Machine-learning estimates, not calculations

| formula | method | remark | result |
|---|---|---|---|
| Bi$_{12}$GeO$_{20}$ (100) on an AgYTe$_{2}$ (001) substrate | ML-predicted r2SCAN+rVV10 | - | ideal work of separation (W$_{sep}$) 0.8 J m-2 |
| MgCu$_{2}$ (111) on a VNi$_{3}$ (101) substrate | ML-predicted r2SCAN+rVV10 | - | ideal work of separation (W$_{sep}$) 4 J m-2 |
| Fm-3m Rh(100) on I4/mmm K2MgH4(001) | ML-predicted r2SCAN+rVV10 | this method failed a lab check: work of separation | ideal work of separation (W$_{sep}$) 1.2 J m-2 |
| rutile-type SnO$_{2}$ (110) covered by Pb (111) | ML-predicted r2SCAN+rVV10 | this method failed a lab check: a work of adhesion's change between two substrates | separation work 1 J m-2 |
| scheelite-type CaWO$_{4}$ (001) covered by Rh (111) | ML-predicted r2SCAN+rVV10 | this method failed a lab check: a work of adhesion's change between two substrates | separation work 0.8 J m-2 |
| Fm-3m Ca(110) on I4/mcm Pt3Ge(112) | ML-predicted r2SCAN+rVV10 | - | ideal work of separation (W$_{sep}$) 3.8 J m-2 |
| ErAs (100) on a Zr$_{3}$Al$_{3}$C$_{5}$ (0001) substrate | ML-predicted r2SCAN+rVV10 | - | ideal work of separation (W$_{sep}$) 1.7 J m-2 |
| I4/mmm ZrAl3(001) on Pnnm FeP2(010) | ML-predicted r2SCAN+rVV10 | this method failed a lab check: work of separation | ideal work of separation (W$_{sep}$) 2.4 J m-2 |
| C-terminated antiperovskite-type Ti$_{3}$AlC (111) covered by Tl (0001) | ML-predicted r2SCAN+rVV10 | this method has passed no lab check, and failed one on pairs that react | separation work 1.7 J m-2 |
| BaSnO$_{3}$ (100) on a cubic CuI (100) substrate | ML-predicted r2SCAN+rVV10 | - | ideal work of separation (W$_{sep}$) 0.8 J m-2 |
| ThSe (100) on a BaSe (100) substrate | ML-predicted r2SCAN+rVV10 | this method failed a lab check: work of separation | ideal work of separation (W$_{sep}$) 0.4 J m-2 |
| YNiBi (100) on a NaI (100) substrate | ML-predicted r2SCAN+rVV10 | - | ideal work of separation (W$_{sep}$) 0.9 J m-2 |
| Zr$_{5}$Te$_{6}$ (11-20) on a Nb$_{5}$Se$_{4}$ (100) substrate | ML-predicted r2SCAN+rVV10 | - | ideal work of separation (W$_{sep}$) 0.8 J m-2 |
| LuPd (110) on a SnSe$_{2}$ (0001) substrate | ML-predicted r2SCAN+rVV10 | this method failed a lab check: work of separation | ideal work of separation (W$_{sep}$) 2.4 J m-2 |
| PdSi (101) on a fcc Co (111) substrate | ML-predicted r2SCAN+rVV10 | - | ideal work of separation (W$_{sep}$) 3.5 J m-2 |
| RbSmO$_{2}$ (10-14) on an InSe (0001) [P6$_{3}$/mmc] substrate | ML-predicted r2SCAN+rVV10 | - | ideal work of separation (W$_{sep}$) 0.5 J m-2 |
| I4/mmm WSi2(001) on P213 RuSi(100) | ML-predicted r2SCAN+rVV10 | this method failed a lab check: work of separation | ideal work of separation (W$_{sep}$) 4.4 J m-2 |
| hexagonal CdS (0001)A on a CaCd$_{2}$P$_{2}$ (0001) substrate | ML-predicted r2SCAN+rVV10 | - | ideal work of separation (W$_{sep}$) 0.7 J m-2 |
| SnO2-terminated cubic perovskite-type BaSnO$_{3}$ (001) covered by CoAl (110) | ML-predicted r2SCAN+rVV10 | this method failed a lab check: a work of adhesion's change between two substrates | separation work 2.1 J m-2 |
| Mo$_{3}$B$_{2}$ (100) on a Mg (0001) substrate | ML-predicted r2SCAN+rVV10 | - | ideal work of separation (W$_{sep}$) 2.9 J m-2 |
| NbP (001) on a SiC$_{2}$N$_{4}$ (100) substrate | ML-predicted r2SCAN+rVV10 | this method failed a lab check: work of separation | ideal work of separation (W$_{sep}$) 2.5 J m-2 |
| TaNi$_{3}$ (001) on a NbTe$_{2}$ (20-1) substrate | ML-predicted r2SCAN+rVV10 | - | ideal work of separation (W$_{sep}$) 1.8 J m-2 |
| FeCo (110) on a TiAl (110) substrate | ML-predicted r2SCAN+rVV10 | - | ideal work of separation (W$_{sep}$) 4.2 J m-2 |
| Fm-3m SrF2(110) on Pm-3m SrTiO3(100) | ML-predicted r2SCAN+rVV10 | - | ideal work of separation (W$_{sep}$) 1.3 J m-2 |
| TmIn$_{3}$ (111) on a Nb$_{4}$O$_{5}$ (201) substrate | ML-predicted r2SCAN+rVV10 | - | ideal work of separation (W$_{sep}$) 1.9 J m-2 |
| Ti$_{2}$AlN (0001) on a BaZnOS (011) substrate | ML-predicted r2SCAN+rVV10 | this method failed a lab check: work of separation | ideal work of separation (W$_{sep}$) 1.7 J m-2 |
| LaOCl (001) on a SrHBr (001) substrate | ML-predicted r2SCAN+rVV10 | - | ideal work of separation (W$_{sep}$) 0.6 J m-2 |
| Sn (100) on a TaN (10-10) [P-62m] substrate | ML-predicted r2SCAN+rVV10 | - | ideal work of separation (W$_{sep}$) 2.5 J m-2 |
| Fm-3m ScB12(111) on P21 Te2O5(001) | ML-predicted r2SCAN+rVV10 | this method failed a lab check: work of separation | ideal work of separation (W$_{sep}$) 3.2 J m-2 |
| RbO (013) on a CaF$_{2}$ (110) substrate | ML-predicted r2SCAN+rVV10 | - | ideal work of separation (W$_{sep}$) 0.2 J m-2 |
| Zr (0001) on a V$_{3}$B$_{2}$ (201) substrate | ML-predicted r2SCAN+rVV10 | - | ideal work of separation (W$_{sep}$) 4.4 J m-2 |
| P63/mmc Ti(0001) on I41md NbAs(101) | ML-predicted r2SCAN+rVV10 | - | ideal work of separation (W$_{sep}$) 4.1 J m-2 |